Machine-learning estimates, not calculations

| Formula | Space group | System | Method | Remark | Result |
|---|---|---|---|---|---|
| tetragonal O2Zr | #137 | diffusion of interstitial Ru, net charge 0 | estimated r2SCAN | - | migration barrier 1.87 eV |
| rutile O2Sn | - | N_i–C_O complex | ML-estimated HSE06 | - | binding energy (positive if they attract) (C_O(+2) + N_i(+1) → C_O–N_i(+3)) 2.55 eV |
| monoclinic HfO2 | - | Li_i–B_Hf complex | estimated HSE06 | - | binding energy (positive if they attract) (B_Hf(0) + Li_i(+1) → B_Hf–Li_i(+1)) 1.29 eV |
| α-Al2O3 | #167 | F_i–Li_Al complex | ML-predicted HSE06 | shallow levels aren't counted | transition level above valence band (+1/0) 0.72 eV |
| diamond cubic Si | - | N_Si–Ag_Si complex | surrogate HSE06 | - | binding energy (positive if they attract) (Fermi level at the valence band's top) 1.44 eV |
| ordered Hf0.5Zr0.5O2 | #7 | Si_Zr–Al_Zr complex, an ordered alloy | estimated HSE06 | - | binding energy (positive if they attract) (between neutral defects) 0.71 eV |
| cubic Sc2O3 | Ia-3 | Br on O's site next to a vacancy of O | surrogate HSE06 | shallow levels aren't counted | transition level below conduction band (0/-1) 0.59 eV |
| 4H-SiC | P63mc | Au on C's site next to interstitial O | ML-estimated HSE06 | - | binding energy (positive if they attract) (between neutral defects) 1.27 eV |